Approximate values from a learned model for known or invented materials:

| Crystal | Space group | Case | Functional | Remark | Result |
|---|---|---|---|---|---|
| MoW7 | P4/mmm | (201) surface | ML-r2SCAN | - | surface energy 3.67 J/m² |
| copper gallium sulfide CuGaS2 | I-42d, #122 | - | ML-r²SCAN+rVV10, quasi-harmonic to first order | - | mean linear thermal expansion at 300 K by r2SCAN 8.9 10⁻⁶/K |
| CuZn(SeO4)2 | P21/c | - | ML-r2SCAN | - | shear modulus 33.4 GPa |
| Sb4Cl13F7 | P1 | - | ML-r2SCAN | - | estimated band gap 2.35 eV |
| non-crystalline 84.4SiO2–10.4Al2O3–5.2La2O3 (mol%) | - | - | ML-r2SCAN | a learned potential made the glass | estimated gap with tail states 4.43 eV |
| TaC (100)/K3OI (110) | - | - | ML-r²SCAN+rVV10 | this method failed a lab check | work of separation 0.33 J/m² |
| C14H15N3 | P-1 | - | ML-GW (G0W0@r²SCAN) | - | estimated band gap 4.86 eV |
| intermetallic NbPt6Ga | P4/mmm, #123 | - | ML-r2SCAN | - | plasma frequency 2.15 eV |